Estimated by a model fitted to DFT

monoclinic HfO2, nearest-neighbour configuration of a single Fe interstitial and the H interstitial | ML-estimated HSE06 (remark: shallow levels aren't counted) | -2/-3 charge-state transition energy above the VBM 5.67 eV
α-Al2O3, first-neighbour pair formed by the La_Al substitutional defect and an extra Cu atom between lattice sites | surrogate HSE06 | pair binding energy for a Fermi level at mid-gap 0.31 eV
InGaAs2 [P-4m2], lithium migration by the interstitial mechanism, ordered zinc-blende, charge +1 | estimated r2SCAN | migration barrier 0.47 eV
zinc-blende CdTe, vacancy-assisted S on Te sites (with V_Te) carrying total charge +2 | ML-HSE06 | kinetic barrier to long-range diffusion 1.15 eV
α-quartz SiO2, interstitial Na directly beside O on the Si sublattice | ML-predicted HSE06 (remark: shallow levels aren't counted) | ε(-1/-2) referenced to the valence band edge 7.52 eV
wurtzite AlN, As_N-Li_i pair | ML-predicted HSE06 (remark: shallow levels aren't counted) | (+3/+2) level measured from the valence band maximum 0.27 eV
bixbyite In2O3, extra, interstitial oxygen atom beside beryllium at an indium site | ML-estimated HSE06 (remark: shallow levels aren't counted) | +2/+1 charge-state transition energy above the VBM 0.49 eV
rutile SnO2 [P42/mnm], S on O's site next to interstitial vanadium (V, which isn't a vacancy) | estimated HSE06 | pair binding energy (EF at the CBM, energy cost of separating the pair) 0.35 eV
4H-SiC, Zn at a C site beside Ge at a Si site | estimated HSE06 | binding energy at E_F = mid-gap 0.12 eV
LaAlO3 [R-3c], In interstitial in the +3 charge state, rhombohedral | ML-predicted HSE06 | long-range migration barrier 1.21 eV
hafnon, HfSiO4, Se interstitial in the +2 charge state | ML-predicted HSE06 | migration enthalpy 1.09 eV
InGaZnO4 [P2/m], Mn at a site normally held by In paired with one Si atom in place of a host Zn atom at nearest-neighbour distance, an ordered alloy | ML-predicted HSE06 | binding energy with pair and constituents neutral 0.07 eV
cubic BN, one Mg atom in place of a host B atom and the Re_B substitutional defect on neighbouring sites | ML-estimated HSE06 (remark: shallow levels aren't counted) | position of the 0/-1 level above the VBM 4.48 eV
zinc-blende GaP, Si_P bound to a nearest-neighbour P vacancy with charge 0 | ML-predicted HSE06 | long-range migration barrier 2.8 eV
β-Ga2O3, Sn substituting for Ga immediately neighbouring N on the O sublattice | ML-predicted HSE06 | charge-neutral pair binding energy 2.48 eV
sinoite (Si2N2O), complex of a Na_Si substitution and a Cu atom at an interstitial site | ML-predicted HSE06 | binding energy with the Fermi level at mid-gap 3.06 eV
monoclinic ZrO2, K on Zr's site next to Ta on Zr's site | surrogate HSE06 | energy lowering upon pairing, K_Zr(-3) + Ta_Zr(0) → K_Zr–Ta_Zr(-3) 0.18 eV
MoS2 [P63/mmc], calcium migration by the interstitial mechanism, bulk 2H, charge +2 | ML-HSE06 | migration barrier 1.35 eV
α-quartz GeO2 [P3121], Co_i-K_i complex | ML-HSE06 | neutral-state association energy 2.41 eV
cubic Sc2O3 [Ia-3], vacancy left by a missing O atom adjacent to substitutional As on the O site | estimated HSE06 (remark: shallow levels aren't counted) | +4/+3 thermodynamic level below the CBM 4.2 eV
rutile TiO2, nearest-neighbour pair of B on the Ti sublattice and Mg substituting for Ti | ML-estimated HSE06 | binding energy for B_Ti(+1) + Mg_Ti(-2) → B_Ti–Mg_Ti(-1) 0.74 eV
beta-Si3N4, Al on Si's site next to Zr on Si's site | surrogate HSE06 | fixed-charge binding energy (q = -3) -0.94 eV
silicon, nearest-neighbour pair of the Ga-on-Si substitution and interstitial Be | ML-HSE06 | binding energy of the pair in charge state +1 1.22 eV
diamond-cubic Ge [Fd-3m], Te_Ge-Be_i pair | ML-estimated HSE06 | stabilization energy of the pair in Te_Ge(+2) + Be_i(0) → Te_Ge–Be_i(+2) 0.56 eV
fluorite CaF2, interstitial O directly beside W on the Ca sublattice | surrogate HSE06 (remark: shallow levels aren't counted) | transition level above valence band (-2/-3) 9.01 eV
wurtzite GaN, vacancy of Ga next to interstitial N | ML-predicted HSE06 (remark: shallow levels aren't counted) | location of ε(+1/0) above the valence band edge 1.08 eV
fluorite-type CoSi2, vacancy-mediated Ga_Si (V_Si partner) | surrogate r2SCAN | activation energy for migration 1.95 eV
C [Fd-3m], 1NN complex of one Cr atom in an interstitial position with interstitial Ni | ML-HSE06 | complex binding energy with E_F at the valence band's top -0.97 eV
zinc-blende InP [F-43m], Cd on In's site next to Y on In's site | ML-predicted HSE06 | energy lowering upon pairing, Cd_In(-1) + Y_In(0) → Cd_In–Y_In(-1) 0.01 eV
B1 MgO, nearest-neighbor pair of yttrium in place of one magnesium atom and a scandium atom occupying a magnesium site | estimated HSE06 (remark: shallow levels aren't counted) | transition level above valence band (+2/+1) 5.63 eV
bixbyite Y2O3, Ge replacing an Y atom paired with I on the O site | ML-predicted HSE06 | binding energy of the -3 complex 1.46 eV
zinc-blende GaAs, Cu atom at an interstitial site beside Ta at a Ga site | ML-estimated HSE06 | pair binding energy (Ta_Ga(0) + Cu_i(+1) → Ta_Ga–Cu_i(+1)) 0.44 eV